ML estimates for known or invented materials.

- calcium gallium sulfide CaGa$_{2}$S$_{4}$ (space group Cccm): ML-r2SCAN+rVV10 conduction-band effective mass 0.52 m₀
- monolayer MoSSe (S side down)/Ru (11$\bar{2}$0): ML-r2SCAN+rVV10 with HSE06 band edges (remark: this method failed a lab check) n-type Schottky barrier height 0.85 eV
- a-HfO$_{2}$–MoCr interface: ML-DFT (r2SCAN) (remark: a learned potential made the glass) work per unit area to separate the interface without relaxation 2.82 J m⁻²
- monolayer PdSe$_{2}$/VS$_{2}$: ML-r2SCAN+rVV10 energy per unit area to separate the interface into unrelaxed slabs 0.30 J m⁻²
- nickel in ruthenium at 800 K: ML-DFT (r2SCAN) ΔG$_{seg}$ (bulk → GB) -0.38 eV
- Sr-Zn-Al compound Sr$_{3}$ZnAl$_{4}$ (space group Pmmn): ML-DFT (r2SCAN) shear modulus 23.2 GPa
- a-Zr-P-Pt (34 at.% P and 26 at.% Pt, balance Zr): ML-DFT (r2SCAN) (remark: a learned potential made the glass) density (d) 9.03 g/cc
- Al0.625Ga0.375Sb/GaSb on InAs(110): ML-HSE06+SOC (remark: this method failed a lab check) CBO (GaSb − Al$_{0.625}$Ga$_{0.375}$Sb) -0.33 eV